ML estimates for real and hypothetical materials (not calculations).

| Crystal | Symmetry | Functional | Electron effective mass [m₀] |
|---|---|---|---|
| (NH₄)₂LiRh(NO₂)₆ | Fm3̄ | ML-r2SCAN meta-GGA | 8.9 |
| CsIn3Ga2Sb7As | P21/c | ML-r2SCAN meta-GGA | 0.116 |
| Sr₂ZrO₂S₂ | I4/mmm | ML-r2SCAN meta-GGA | 0.59 |
| Mg₄Ga₂AsPN₈ | I4̄ | ML-HSE06 with spin-orbit coupling where it matters, over all directions | 0.36 |